{"formula": "La2MgScSiN5", "sg": "P-1", "xc": "ML-r2SCAN+rVV10 and r2SCAN", "αe": 1.48}
{"formula": "Be19SiO2N10", "sg": "P6_3/mmc", "xc": "ML-r²SCAN", "αe": 1.11}
{"formula": "K2SrSb(SH)S3", "sg": "P-1", "xc": "ML-r2SCAN+rVV10 and r2SCAN", "αe": 3.32}
{"formula": "K3Nb3O6(LuO3)2", "sg": "P31m", "xc": "ML-r²SCAN", "αe": 3.04}